# A fitted model's guesses for materials that may not exist (not first-principles results)

We ran ML-r2SCAN + spin-orbit coupling on monoclinic LiRbGe$_{2}$Br$_{6}$ (C2) and found that its valence spin splitting is 11.62 meV.